Machine-learning estimates, not calculations

[surrogate r²SCAN+rVV10] Ir(100) (Fm-3m)/MoSi2(001) (I4/mmm) interface: interfacial work of separation = 5.25 J m⁻²
[surrogate r²SCAN+rVV10] Pm(0001) (P6_3/mmc)/C(111) (Fd-3m) interface (remark: this method failed a lab check: work of separation): interfacial work of separation = 3.77 J m⁻²
[surrogate r²SCAN+rVV10] LiZnN(110) (F-43m)/PbSe(110) (Fm-3m) interface: interfacial work of separation = 0.94 J m⁻²
[surrogate r²SCAN+rVV10] R-3m PtCoO2(01-12) on Pnma NiGe(101): interfacial work of separation = 2.45 J m⁻²